Within ML-DFT (r2SCAN), Se-Te-P-Ge glass (33 at.% Te, 20 at.% P and 13 at.% Ge, balance Se) (remark: a learned potential made the glass) is found to have a low-frequency dielectric constant of 16.
Within ML-r2SCAN+rVV10, Bi2Ag2Li3Cs2Cl9 [C2/m, No. 12] is found to have a m_e* of 0.6 m_0.
Within ML-r2SCAN+rVV10, C8H8F4Br2S2 [P21/c, No. 14] is found to have a hole effective mass of 6 m_0.
Within ML-r2SCAN with HSE06 band edges, the VZn3–GaN(000-1) interface (remark: this method failed a lab check) is found to have an n-type Schottky barrier height of 1.6 eV.
Within ML-DFT (r2SCAN), non-crystalline Co-P-Fe (37 at.% P and 16 at.% Fe, balance Co) (remark: a learned potential made the glass) is found to have a formation energy per atom of -0.2 eV per atom.
Within ML-r2SCAN+rVV10, bilayer InO(OH) (remark: this method failed a lab check) is found to have a separation work of 0.69 J/m2.
ordered Hf0.5Zr0.5Zn [Fm-3m, No. 225] was studied in ML-PBEsol+SOC, where its resistivity ρ at 300 K equals 35 micro-ohm cm.
RuFeCs4O6 [P2/c, No. 13] was studied in ML-PBEsol+U, where its optical permittivity ε_opt equals 4.8.
MoOs on amorphous ZrO2 was studied in ML-DFT (r2SCAN) (remark: a learned potential made the glass), where its work of separation with slabs frozen at the interface geometry equals 3.0 J/m2.
the RhBi2–diamond(001) interface was studied in ML-r2SCAN with HSE06 band edges (remark: this method failed a lab check), where its n-type Schottky barrier height equals 4.4 eV.
Si27.9Sr4.8Y4O56.3N7 glass was studied in ML-DFT (r2SCAN) (remark: a learned potential made the glass), where its formation energy per atom equals -2.8 eV per atom.
Within ML-r2SCAN+rVV10 with HSE06 band edges, Mg on Sn's site in Ca5Sn2As6 [Pbam] (in the growth that favours it most) (remark: further charges may be stable) is found to have a ΔH_f (E_F = E_VBM + E_g/2) of 0.4 eV.
Within ML-r2SCAN+rVV10 with HSE06 band edges, the Cu(111)–TiO2(001) (brookite structure) interface is found to have an n-type Schottky barrier height of 0.5 eV.
The point defect Cs(i) in MoCsS2 [P1, No. 1] was studied in ML-r2SCAN with HSE06 band edges (remark: further charges may be stable), where its (+/0) defect level above the top of the valence band equals 1.2 eV.
amorphous Bi20Te33Se47 was studied in ML-r2SCAN+rVV10 (remark: a learned potential made the glass), where its mass density equals 5.7 g/cm^3.
Si26.4Al11Y2O37.6N23.1 glass was studied in ML-hybrid DFT (HSE06) (remark: a learned potential made the glass), where its predicted band gap E_g including band-tail states equals 4.5 eV.
Ta3Sm2PrRa2Ba4O18 [P21/c, No. 14] was studied in ML-DFT (r2SCAN), where its bulk modulus K equals 134 GPa.
Within ML-r2SCAN+rVV10, the (100) surface of BiAsSe3 [P21/c] (from the bulk band edges) is found to have an IP of 5.4 eV.
Within ML-r2SCAN+rVV10, germanium bismuth silicon oxide glass (Ge0.6Bi0.33Si0.07O1.835) (remark: a learned potential made the glass) is found to have a mass density of 5.6 g/cm^3.
The point defect Li(Zn) in barium zinc pyrophosphate [P-1, No. 2] was studied in ML-hybrid DFT (HSE06) (remark: further charges may be stable), where its (0/-) defect level above the top of the valence band equals 0.8 eV.
The point defect Ag(Te) in Ag8KCs7Te8 [P4/nmm, No. 129] was studied in ML-r2SCAN with HSE06 band edges (remark: further charges may be stable), where its (0/-) defect level above the top of the valence band equals 1.1 eV.
SiTi5Se10 [P1, No. 1] was studied in ML-DFT (r2SCAN), where its E_form equals -1.2 eV per atom.
Within an ML model of the study of adsorption in HSE06 (starting from r2SCAN's structures), the (051) surface plane of AlCu2Ca6 [Immm, No. 71] is found to have a HSE06 adsorption energy of Cl of -3.1 eV.
Within ML-r2SCAN+rVV10, silicon lanthanum zirconium oxide glass (Si0.59La0.22Zr0.19O1.89) (remark: a learned potential made the glass) is found to have a Young's modulus E of 77 GPa.